Surrogate-model predictions

- P-3m1 Ta2C(01-11) on P63/mmc Os(0001): estimated r2SCAN+rVV10 work of separation 4.87 J/m²
- Pnma Pd₃B(110) on top of Fm-3m Li₃Sb(100): estimated r2SCAN+rVV10 (remark: this method failed a lab check: work of separation) work of separation 2.15 J/m²
- P3121 Te(10-10) on P42/mnm TiO2(110): estimated r2SCAN+rVV10 work of separation 0.26 J/m²
- Fm-3m ThSe(100) on top of P6₃/mcm Y₅Si₃(10-10): estimated r2SCAN+rVV10 work of separation 1.64 J/m²
- P-42₁m BaSe₃(100) on top of Fm-3m Mg₂Sn(111): estimated r2SCAN+rVV10 work of separation 1.21 J/m²
- P2₁/m TaSe₃(10-2) on top of Fm-3m KI(100): estimated r2SCAN+rVV10 (remark: this method failed a lab check: work of separation) work of separation 0.21 J/m²
- I4₁/amd YSi₂(001) on top of P4/nmm SnO(001): estimated r2SCAN+rVV10 (remark: this method failed a lab check: work of separation) work of separation 0.93 J/m²
- P4₂/mnm RuO₂(101) on top of Im-3m V(110): estimated r2SCAN+rVV10 work of separation 5.81 J/m²
- Pnnm FeAs₂(010) on top of Pm-3m KMgH₃(110): estimated r2SCAN+rVV10 work of separation 1.01 J/m²
- P6₃/mmc Na₃P(10-10) on top of Pnma SrCO₃(100): estimated r2SCAN+rVV10 work of separation 0.85 J/m²
- Pm-3m Sr3BiN(110) on I-42d CuBSe2(101): estimated r2SCAN+rVV10 work of separation 1.48 J/m²
- P4₂/mnm TaO₂(110) on top of P4/mbm Nb₃B₂(111): estimated r2SCAN+rVV10 work of separation 3.11 J/m²
- Fd-3m YIr₂(110) on top of P-43m Cu₃VSe₄(100): estimated r2SCAN+rVV10 (remark: this method failed a lab check: work of separation) work of separation 1.93 J/m²
- P-3m1 SnS2(0001) on R-3m RbTbSe2(0001): estimated r2SCAN+rVV10 work of separation 0.34 J/m²
- P6₃/mmc Ta₂GaC(0001) on top of P4/mmm NbIr(101): estimated r2SCAN+rVV10 work of separation 5.18 J/m²
- Cmcm Zr3AlN(021) on I-42d AgGaSe2(101): estimated r2SCAN+rVV10 (remark: this method failed a lab check: work of separation) work of separation 2.32 J/m²
- R-3m Sb(01-15) on top of P6₃/mmc Ru(0001): estimated r2SCAN+rVV10 work of separation 2.44 J/m²
- Cmcm TaB(010) on top of F-43m GaSb(110): estimated r2SCAN+rVV10 (remark: this method failed a lab check: work of separation) work of separation 3.21 J/m²
- Fm-3m TiN(100) on top of I4/m Ga₂Te₅(121): estimated r2SCAN+rVV10 (remark: this method failed a lab check: work of separation) work of separation 0.9 J/m²
- P4/mmm MnPd(110) on top of P6₃/mmc MoSe₂(0001): estimated r2SCAN+rVV10 (remark: this method failed a lab check: work of separation) work of separation 0.96 J/m²
- Im-3m Li(100) on top of Fm-3m LiBr(100): estimated r2SCAN+rVV10 (remark: this method failed a lab check: work of separation) work of separation 0.32 J/m²
- Cmcm NbB(010) on top of P6₃mc CdSe(10-10): estimated r2SCAN+rVV10 (remark: this method failed a lab check: work of separation) work of separation 2.02 J/m²
- Pm-3m Pd₃Sn(111) on top of P-3m1 MgI₂(0001): estimated r2SCAN+rVV10 (remark: this method failed a lab check: work of separation) work of separation 0.39 J/m²
- Pm-3m LuMg(111) on top of 4H SiC(0001)A: estimated r2SCAN+rVV10 (remark: this method failed a lab check: work of separation) work of separation 4.42 J/m²